Machine-learning estimates, not calculations

We ran ML-r2SCAN+rVV10 on cubic LaRu2(111) on cubic K2Se(111) (remark: this method failed a lab check: work of separation) and found that its work of separation (WoS) is 0.98 J/m².
When R3m Ga3PO7(11-20) on C2/m SrBi2O4(100) is calculated with ML-r2SCAN+rVV10, the work of separation (WoS) is 1.01 J/m².
We ran ML-r2SCAN+rVV10 on cubic TaC(100) on body-centered cubic Li(100) and found that its work of separation (WoS) is 1.62 J/m².
We ran ML-r2SCAN+rVV10 on trigonal ZrS2(0001) on monoclinic Ag2SiS3(10-1) and found that its work of separation (WoS) is 0.21 J/m².
We ran ML-r2SCAN+rVV10 on B2 NdZn(110) on fcc Cu(100) and found that its work of separation (WoS) is 2.63 J/m².
We ran ML-r2SCAN+rVV10 on hexagonal Mo2GaC(0001) on orthorhombic LaRh(010) and found that its work of separation (WoS) is 2.94 J/m².
When face-centered cubic Pt(100) on body-centered cubic Ra(110) is calculated with ML-r2SCAN+rVV10, the work of separation (WoS) is 3.08 J/m².
When tetragonal CuGaSe2(101) on tetragonal Sr4P2O(110) is calculated with ML-r2SCAN+rVV10, the work of separation (WoS) is 0.92 J/m².